Machine-learning estimates, not calculations

surrogate HSE06 run on Cu2O [Pn-3m], B on Cu's site next to N on O's site (remark: shallow levels aren't counted) finished: transition level below conduction band (+1/0) = 0.55 eV
ML-estimated HSE06 run on monoclinic HfO2 [P21/c], interstitial Li next to interstitial Na (remark: shallow levels aren't counted) finished: transition level below conduction band (+2/0) = 0.63 eV
ML-HSE06 run on 4H-SiC [#186], defect pair of a Cd-on-C substitution and a F interstitial (Cd_{C}–F_{i}) (remark: shallow levels aren't counted) finished: transition level below conduction band (+1/-1) = 1.85 eV
surrogate HSE06 run on cubic diamond (C), defect pair of S at a substitutional site and a Cl interstitial (S_{C}–Cl_{i}) (remark: shallow levels aren't counted) finished: transition level below conduction band (+1/0) = 1.89 eV
ML-predicted HSE06 run on AlN, defect pair of a Ti-on-Al substitution and a W-on-Al substitution (TiAl–WAl) (remark: shallow levels aren't counted) finished: transition level below conduction band (0/-1) = 0.92 eV
surrogate HSE06 run on diamond cubic Si [Fd-3m], Bi on Si's site next to Nb on Si's site (remark: shallow levels aren't counted) finished: transition level below conduction band (+1/0) = 0.34 eV
ML-estimated HSE06 run on rhombohedral perovskite LaAlO3, defect pair of a Li-on-La substitution and a N-on-O substitution (LiLa–NO) (remark: shallow levels aren't counted) finished: transition level below conduction band (+4/+3) = 5.05 eV
surrogate HSE06 run on GaN, defect pair of a F-on-N substitution and the N vacancy (FN–VN) (remark: shallow levels aren't counted) finished: transition level below conduction band (+1/0) = 0.22 eV
ML-predicted HSE06 run on α-quartz SiO2, defect pair of a P-on-O substitution and a Zr-on-Si substitution (PO–ZrSi) (remark: shallow levels aren't counted) finished: transition level below conduction band (0/-1) = 3.75 eV
ML-predicted HSE06 run on CuAu-I ordered In0.5Ga0.5As [#115], defect pair of a Se-on-As substitution and a Ti-on-In substitution (SeAs–TiIn), ordered alloy phase (remark: shallow levels aren't counted) finished: transition level below conduction band (+2/0) = 0.04 eV
ML-estimated HSE06 run on ZnO, defect pair of a C-on-O substitution and a S-on-O substitution (CO–SO) (remark: shallow levels aren't counted) finished: transition level below conduction band (+1/0) = 1.51 eV
ML-estimated HSE06 run on cubic Y2O3 [#206], defect pair of a Ta-on-Y substitution and a Na interstitial (Ta_{Y}–Na_{i}) (remark: shallow levels aren't counted) finished: transition level below conduction band (+2/+1) = 1.16 eV
ML-HSE06 run on 2H-WS2, defect pair of a Cd-on-W substitution and the W vacancy (CdW–VW) (remark: shallow levels aren't counted) finished: transition level below conduction band (-1/-2) = 0.67 eV
estimated HSE06 run on monoclinic InGaZnO4 [#10], defect pair of an Al-on-Ga substitution and an O-on-Zn antisite (AlGa–OZn), ordered alloy phase (remark: shallow levels aren't counted) finished: transition level below conduction band (+2/+1) = 1.91 eV
estimated HSE06 run on monoclinic ordered Hf0.5Zr0.5O2 [#7], defect pair of a Be-on-Hf substitution and a Ta-on-Zr substitution (BeHf–TaZr), ordered alloy phase (remark: shallow levels aren't counted) finished: transition level below conduction band (0/-1) = 4.41 eV
ML-predicted HSE06 run on GaP, defect pair of a S-on-P substitution and a Sn-on-Ga substitution (SP–SnGa) (remark: shallow levels aren't counted) finished: transition level below conduction band (+2/0) = 0.45 eV
surrogate HSE06 run on c-In2O3, defect pair of a Ca-on-In substitution and a Li-on-In substitution (CaIn–LiIn) (remark: shallow levels aren't counted) finished: transition level below conduction band (-1/-2) = 0.93 eV
surrogate HSE06 run on zircon-type ZrSiO4, defect pair of a Mo-on-Si substitution and a Mn interstitial (Mo_{Si}–Mn_{i}) (remark: shallow levels aren't counted) finished: transition level below conduction band (+4/+3) = 4.35 eV
estimated HSE06 run on h-BN [#194], defect pair of a B-on-N antisite and a Fe interstitial (B_{N}–Fe_{i}) (remark: shallow levels aren't counted) finished: transition level below conduction band (0/-1) = 1.25 eV